crystal, theory, remark, static relative permittivity
melt-quenched amorphous Se0.75In0.1Ge0.09Si0.06, ML-r²SCAN, a learned potential made the glass, 10.1
melt-quenched amorphous P0.91Ti0.09O2.45, ML-r²SCAN, a learned potential made the glass, 6.46
38.6Al2O3-41.4SiO2-15.7SrO-4.3Li2O glass (mol%), ML-r²SCAN, a learned potential made the glass, 7.28
melt-quenched amorphous Ba0.82Te0.18O1.18, ML-r²SCAN, a learned potential made the glass, 16.0
amorphous Cu oxynitride with 24% N, ML-r²SCAN, a learned potential made the glass, 14.5
"melt-quenched amorphous silicon boron magnesium oxynitride (B/(Si+B+Mg) = 0.18, Mg/(Si+B+Mg) = 0.09, N/(N+O) = 0.06)", ML-r²SCAN, a learned potential made the glass, 4.37
amorphous Zn76Ge15In9 oxide, ML-r²SCAN, a learned potential made the glass, 12.2
amorphous Si58Hf29Al13 oxynitride with 28% N, ML-r²SCAN, a learned potential made the glass, 9.4